Estimates, from a fitted model

For each compound: ML-estimated shear modulus [GPa]; ML-estimated heat of formation [eV/atom]; ML-estimated average volume per atom [Å³]; ML-estimated temperature of fusion [K]; ML-estimated bulk modulus B [gigapascals]
Co<sub>2</sub>Pt (space group Cmcm) | 87 -0.10 12.6 1715 219
BBr<sub>4</sub>I<sub>3</sub>Sr<sub>2</sub> | 6.1 -1.6 36 658 14.5
Mn2InN2 | 73 -0.35 12.2 1480 124
Al0.995Cu0.005HO2 | 124 -2.6 7.3 1432 145
F<sub>7</sub>H<sub>5</sub>Na<sub>2</sub> (space group P2<sub>1</sub>/c) | 8.7 -2.1 10.9 331 17.1
La0.1Co0.9 | 58 -0.05 13.5 1535 128
SrMn<sub>2</sub>Sb<sub>0.6</sub>P<sub>1.4</sub> | 32.7 -0.8 23 1554 51
Ba<sub>3</sub>F<sub>4</sub>Li<sub>2</sub>O<sub>7</sub>V<sub>2</sub> | 28.9 -3.1 14.5 1260 55
Mo<sub>0.94</sub>Co<sub>0.06</sub> | 114 0.02 15.3 2484 269
ZrH<sub>8</sub>C<sub>3</sub> | 14.8 -0.23 8.7 576 24.3
Ga<sub>3</sub>Re | 74 -0.17 17.6 1355 118
Mn<sub>2.3085</sub>Co<sub>0.1215</sub>Fe<sub>0.47</sub>Ca<sub>0.12</sub>Al<sub>1.98</sub>Si<sub>3</sub>O<sub>12</sub> | 96 -2.9 9.8 1694 178
Sr3Fe3SbGe2O14 | 33.3 -2.3 13.6 1574 98
Cs4HfMo4O16 | 15.8 -2.4 19.4 1201 29.9
Mn<sub>2</sub>Pb<sub>2</sub>Tb | 29.2 -0.26 23 1291 56
GeZr | 75 -0.9 18.6 2258 130
Ca<sub>3</sub>Er<sub>8</sub>Ge<sub>7</sub>O<sub>13</sub>S<sub>12</sub> | 37.0 -2.4 17.6 1518 85
Si<sub>0.17</sub>Ge<sub>0.83</sub> | 54 -0.03 22 1038 79
ZrN<sub>0.907</sub>Li<sub>0.0281</sub> | 152 -1.9 12.2 3202 230
GeZnZr3 | 70 -0.63 19.6 1909 113
Ca<sub>0.81</sub>Sr<sub>0.19</sub>CO<sub>3</sub> | 32.2 -2.5 12.1 1301 72
AgCdInSe<sub>3</sub> | 13.9 -0.55 28 1170 47.2
MnNbPt (space group Im-3m) | 87 -0.47 15.5 1901 191
Br<sub>13</sub>Rb<sub>5</sub>Ti<sub>2</sub> | 6.3 -1.7 34 758 13.0